Formula  Method  Remark  W_sep [J m-2]
Pt (001) bonded to TiSi-terminated Ti₅Si₃ (0001)  ML-r²SCAN+rVV10  this method failed a lab check  5.3
Fe (110) bonded to Ta₃N₅ (011)  ML-r²SCAN+rVV10  this method failed a lab check  2.4